Compound; Symmetry; Theory; Remark; Result
AuIn2(111)–1L antimonene interface; -; ML-r2SCAN+rVV10; -; unrelaxed work of adhesion 0.55 J m-2
tetragonal CuLiSb2S4; I-4, No. 82; ML-r²SCAN; -; static dielectric constant κ 20.6
amorphous Ti22.9Ba10.7Si3.3O63.1; -; ML-r2SCAN+rVV10; a learned potential made the glass; energy of formation ΔE_f -3.35 eV per atom
tetragonal NiCaBaF6; P4mm, No. 99; ML-r2SCAN+U; -; ΔE_f -3.51 eV per atom
monoclinic Ga12PdBa16; Cm, No. 8; ML-r²SCAN; -; plasma energy 1.16 eV
monolayer BiOBr on NbSe2; -; ML-r2SCAN+rVV10; -; unrelaxed work of adhesion 0.23 J m-2
amorphous Si44Al35Ta21 oxide; -; ML-r²SCAN; a learned potential made the glass; predicted gap with tail states 3.80 eV
amorphous Sn60Zr20In14Hf6 oxide; -; ML-r2SCAN with HSE06's shift; "a learned potential made the glass; this method failed a lab check"; predicted Tauc optical gap 3.05 eV
Ba0.5Sr0.5ZrO3/La0.5Y0.5LuO3 on SrZrO3(001); -; an ML model of a dielectric-dependent hybrid + SOC; this method failed a lab check; conduction band offset E_c(La0.5Y0.5LuO3) − E_c(Ba0.5Sr0.5ZrO3) 1.84 eV
Y5Ge3 deposited on AlGaN2(10-10); -; ML-r2SCAN with HSE06 band edges; this method failed a lab check; n-SBH 1.70 eV
orthorhombic Gd4Lu8Te9Ir3; Pbcn, No. 60; ML-r2SCAN+rVV10; -; bulk modulus K 71 GPa
rhombohedral GeAs2Se6; R3, No. 146; ML-r2SCAN and r2SCAN+rVV10; -; static dielectric constant κ 15.2
Ni5Ga4Al; P4/mmm; ML-r²SCAN; -; shear modulus G 57 GPa
tetragonal Ni5SiB(201) surface; P4/mmm, No. 123; ML-r²SCAN; -; work function Φ 4.87 eV
CrB(010)/BaMg2As2(0001) interface; -; ML-r2SCAN+rVV10 with HSE06 band edges; this method failed a lab check; n-SBH 0.25 eV
tetragonal KIF4; I4/mcm, No. 140; ML-r²SCAN; -; electron effective mass 1.15 m0
amorphous Si17.6Li13.4B10.9O58.2; -; ML-r2SCAN+rVV10; a learned potential made the glass; Young modulus 57 GPa
triclinic C4H8MgN2O8S; P-1, No. 2; ML-HSE06; -; predicted band gap 4.67 eV
Mg4Cd4Te6SeO; P-4m2; ML-HSE06 with spin-orbit coupling where it matters, averaged at 300 K, over all directions; -; avg. m_h* at the HSE06 level 0.61 m0
rhombohedral YSrO2; R-3m, No. 166; ML-r²SCAN; -; shear modulus G 76 GPa
triclinic Sn2Br3F5; P-1, No. 2; ML-rev-vdW-DF2; -; predicted band gap 1.65 eV
Pb(001) bonded to BaWO4(001); -; ML-r2SCAN+rVV10 with HSE06 band edges; -; n-SBH 2.06 eV
ZrC(100)–1L TiS3 interface; -; ML-r2SCAN+rVV10; -; unrelaxed work of adhesion 0.69 J m-2
Ta3Si/a-ZrO2 gate stack; -; ML-r²SCAN; a learned potential made the glass; unrelaxed W_sep 2.90 J m-2